Rough figures, taken from calculations and perturbed at random

formula; symmetry; case; theory; remark; result
wurtzite GaN; P63mc; Si on Ga's site next to a vacancy of Ga; approximate HSE; -; binding energy (positive if they attract) (Si_Ga(+1) + v_Ga(-3) → Si_Ga–v_Ga(-2)) 1.6 eV
m-hafnium oxide; -; Zr incorporated on the Hf sublattice complexed with an interstitial H atom; approximate HSE; -; binding energy (positive if they attract) (Fermi level at the conduction band's bottom) -0.55 eV
zinc-blende SiGe; -; C incorporated on the Si sublattice complexed with the Ge vacancy, ordered mixed crystal; approximate HSE; "C_Si–v_Ge(0) can rearrange into a lower defect; C_Si(0) can rearrange into a lower defect; v_Ge(0) can rearrange into a lower defect"; binding energy (positive if they attract) (C_Si(0) + v_Ge(0) → C_Si–v_Ge(0)) 0.02 eV
cubic diamond (carbon); -; substitutional Al complexed with an interstitial H atom; approximate HSE; -; binding energy (positive if they attract) (Al_C(-1) + H_i(-1) → Al_C–H_i(-2)) -1.52 eV
zinc-blende InP; F-43m; S on P's site next to a vacancy of P; approximate HSE; -; binding energy (positive if they attract) (S_P(+1) + v_P(+1) → S_P–v_P(+2)) -0.08 eV
hexagonal La2O3; P-3m1; Ge on La's site next to N on O's site; approximate HSE; -; binding energy (positive if they attract) (Ge_La(+1) + N_O(-1) → Ge_La–N_O(0)) 0.98 eV
gallium phosphide; -; N incorporated on the P sublattice complexed with O incorporated on the P sublattice; approximate HSE; -; binding energy (positive if they attract) (Fermi level at the conduction band's bottom) 0.5 eV
germanium; -; substitutional Ga complexed with substitutional N; approximate HSE; -; binding energy (positive if they attract) (Ga_Ge(-1) + N_Ge(+1) → Ga_Ge–N_Ge(0)) 0.65 eV
diamond cubic Si; Fd-3m; Ge on Si's site next to interstitial Ni; approximate HSE; Ge_Si–Ni_i(0) is lower with its parts further apart; binding energy (positive if they attract) (between neutral defects) -0.06 eV
beta-gallium oxide; C2/m; Li incorporated on the Ga sublattice complexed with Zn incorporated on the Ga sublattice; approximate HSE; -; binding energy (positive if they attract) (Li_Ga(+1) + Zn_Ga(-1) → Li_Ga–Zn_Ga(0)) 0.8 eV
monoclinic zirconia; -; Al incorporated on the Zr sublattice complexed with the O vacancy; approximate HSE; -; binding energy (positive if they attract) (Fermi level at the conduction band's bottom) -0.56 eV
cubic yttrium oxide; -; Hf incorporated on the Y sublattice complexed with Hf incorporated on the Y sublattice; approximate HSE; -; binding energy (positive if they attract) (Fermi level at mid-gap) -0.23 eV
zircon (ZrSiO4); -; Al incorporated on the Si sublattice complexed with N incorporated on the O sublattice; approximate HSE; -; binding energy (positive if they attract) (Al_Si(-1) + N_O(-1) → Al_Si–N_O(-2)) -1.14 eV
α-Al2O3; R-3c; vacancy of Al next to interstitial H; approximate HSE; "the host may rearrange around v_Al–H_i(+2); the host may rearrange around v_Al(+1); v_Al can rearrange into a lower defect"; binding energy (positive if they attract) (v_Al(+1) + H_i(+1) → v_Al–H_i(+2)) 1.11 eV
hafnon (hafnium silicate); -; N incorporated on the O sublattice complexed with Ti incorporated on the Hf sublattice; approximate HSE; -; binding energy (positive if they attract) (between neutral defects) -0.06 eV
wurtzite AlN; P63mc; interstitial H next to interstitial N; approximate HSE; -; binding energy (positive if they attract) (H_i(+1) + N_i(+1) → H_i–N_i(+2)) -0.23 eV
h-BN; P63/mmc; B on N's site next to O on N's site; approximate HSE; -; binding energy (positive if they attract) (B_N(-1) + O_N(+1) → B_N–O_N(0)) 1.1 eV
quartz (silica); P3_221; Zr incorporated on the Si sublattice complexed with the Si vacancy; approximate HSE; "Zr_Si–v_Si(-4) can rearrange into a lower defect; Zr_Si–v_Si(-4) has rearranged away from the named sites; Zr_Si–v_Si(-4) may not be converged; Zr_Si–v_Si can rearrange into a lower defect; v_Si(-4) may not be converged"; binding energy (positive if they attract) (Zr_Si(0) + v_Si(-4) → Zr_Si–v_Si(-4)) 0.8 eV
4H-silicon carbide; -; As incorporated on the Si sublattice complexed with interstitial C; approximate HSE; -; binding energy (positive if they attract) (As_Si(+1) + C_i(-1) → As_Si–C_i(0)) 0.46 eV
2H-tungsten diselenide; P6_3/mmc; P incorporated on the Se sublattice complexed with an interstitial H atom; approximate HSE; -; binding energy (positive if they attract) (Fermi level at the conduction band's bottom) 1.42 eV
zinc oxide; -; In incorporated on the Zn sublattice complexed with N incorporated on the O sublattice; approximate HSE; -; binding energy (positive if they attract) (In_Zn(+1) + N_O(0) → In_Zn–N_O(+1)) -0.12 eV
gallium arsenide; -; Si incorporated on the Ga sublattice complexed with Te incorporated on the As sublattice; approximate HSE; -; binding energy (positive if they attract) (Si_Ga(+1) + Te_As(+1) → Si_Ga–Te_As(+2)) -0.38 eV
magnesium oxide; -; Ti incorporated on the Mg sublattice complexed with an interstitial H atom; approximate HSE; -; binding energy (positive if they attract) (Ti_Mg(+1) + H_i(+1) → Ti_Mg–H_i(+2)) -0.38 eV